Estimates for ideal, clean interfaces

Calculations on Ca2Ge(001) (Pnma) covered by Mo3Ge(100) (Pm-3n) with estimated r2SCAN+rVV10 (remark: this method failed a lab check: work of separation) yield a work of separation W_sep of 2.2 J/m^2.
With estimated r2SCAN+rVV10, we obtain for P63/mmc Dy(10-11) on Fm-3m LaH2(111) a work of separation W_sep of 1.6 J/m^2.
With estimated r2SCAN+rVV10, we obtain for R-3m RbTbSe2(11-20) on P-3m1 SrMg2Sb2(0001) a work of separation W_sep of 0.7 J/m^2.
Calculations on NdSe2(100) (P21/c) covered by ZnGa2O4(100) (Fd-3m) with estimated r2SCAN+rVV10 yield a work of separation W_sep of 1.6 J/m^2.
Calculations on CdSiAs2(110) (I-42d) covered by ThP(100) (Fm-3m) with estimated r2SCAN+rVV10 (remark: this method failed a lab check: work of separation) yield a work of separation W_sep of 1.2 J/m^2.
Calculations on Pt(100) (Fm-3m) covered by ZrRh3(100) (Pm-3m) with estimated r2SCAN+rVV10 yield a work of separation W_sep of 6 J/m^2.
With estimated r2SCAN+rVV10, we obtain for HfW2(100) (Fd-3m) covered by ScSb(100) (Fm-3m) a work of separation W_sep of 2.6 J/m^2.
Calculations on KAlF4(001) (P4/mbm) covered by In(110) (I4/mmm) with estimated r2SCAN+rVV10 (remark: this method failed a lab check: work of separation) yield a work of separation W_sep of 0.2 J/m^2.
With estimated r2SCAN+rVV10, we obtain for BaTiF6(10-10) (R-3m) covered by Pb(100) (Fm-3m) (remark: this method failed a lab check: work of separation) a work of separation W_sep of 0.2 J/m^2.
With estimated r2SCAN+rVV10, we obtain for LaSe(100) (Fm-3m) covered by ScNi2(111) (Fd-3m) a work of separation W_sep of 2.2 J/m^2.
With estimated r2SCAN+rVV10, we obtain for Li2Te(110) (Fm-3m) covered by Al(100) (Fm-3m) (remark: this method failed a lab check: work of separation) a work of separation W_sep of 0.4 J/m^2.
Calculations on Nb(110) (Im-3m) covered by V8N(100) (P42/mnm) with estimated r2SCAN+rVV10 yield a work of separation W_sep of 4.9 J/m^2.
With estimated r2SCAN+rVV10, we obtain for TiW(100) (Fd-3m) [bcc (100)] covered by MgAg(100) (Pm-3m) a work of separation W_sep of 3.3 J/m^2.
Calculations on Pr2O3(0001) (P-3m1) covered by Y2Si2O7(110) (C2/m) with estimated r2SCAN+rVV10 yield a work of separation W_sep of 1.7 J/m^2.
Calculations on RbTmS2(10-14) (R-3m) covered by MoO2(101) (P42/mnm) with estimated r2SCAN+rVV10 (remark: this method failed a lab check: work of separation) yield a work of separation W_sep of 1 J/m^2.
With estimated r2SCAN+rVV10, we obtain for PdF4(100) (Fdd2) covered by Nb(110) (Im-3m) (remark: this method failed a lab check: work of separation) a work of separation W_sep of 7.1 J/m^2.